# Surrogate-model predictions for possibly hypothetical materials (not simulated directly)

Compound & Space group & Theory & Refractive index for 589 nm light polarised parallel to the c-axis \\
\hline
PbBAsO$_{5}$ & P3$_{1}$21, No. 152 & ML-r2SCAN shifted to the HSE06 gap & 1.93 \\
Fr$_{2}$Fe$_{2}$O$_{7}$Al$_{2}$ & Pmmm, No. 47 & ML-r2SCAN+U shifted to the HSE06 gap & 1.80 \\
YAcNa$_{2}$O$_{6}$ & P$\bar{4}$, No. 81 & ML-r2SCAN shifted to the HSE06 gap & 1.83 \\
BiGd$_{6}$SbO$_{8}$F$_{8}$ & P$\bar{1}$, No. 2 & ML-r2SCAN shifted to the HSE06 gap & 1.98 \\